Formula  Symmetry  Method  Unscreened Drude plasma frequency ħω_p [eV]
Pd2AgSn8  R3m  ML-DFT-r2SCAN  4.91
In2B  Immm  ML-DFT-r2SCAN  8.05
Pd5Pt6Au  Immm  ML-DFT-r2SCAN  5.69
Y3Ni2Cu  R-3  ML-DFT-r2SCAN  3.01
Ti3Ag3Ga8  Immm  ML-DFT-r2SCAN  2.69
SrPt4Ga2  P4_2/mnm  ML-DFT-r2SCAN  4.64
La8Nb7Al2InRu14  P4/mmm  ML-DFT-r2SCAN  2.82
MgCo4Ni8Zn3  Pm-3m  ML-DFT-r2SCAN  5.31
SiSn6GeIr4Pd4Au4  P-4m2  ML-DFT-r2SCAN  4.01
Zn5SiAl2  P6_3/m  ML-DFT-r2SCAN  8.91
LuIr3Sn2  P6mm  ML-DFT-r2SCAN  4.51
MnNb6VSb2S16  Pm  ML-r²SCAN+rVV10  1.55